Estimates for ideal, clean interfaces

We ran ML-estimated r2SCAN+rVV10 on a monoclinic tantalum diarsenide (10-1)/trigonal Ti3O(0001) junction and found that its work of interfacial separation is 3.3 J/m2.

When P21/m Ir4Si5(001) on Pnma PdSi(011) is calculated with ML-estimated r2SCAN+rVV10, the work of interfacial separation is 3.23 J/m2.